Estimated by a model fitted to DFT

Crystal	Method	Remark	Interface separation energy [J/m2]
tetragonal ZrO2(101) with a trigonal PtSe2(0001) overlayer	estimated r2SCAN+rVV10	this method failed a lab check: work of separation	0.57
trigonal Ta2C(01-11) with a bcc Na(100) overlayer	estimated r2SCAN+rVV10	-	1.13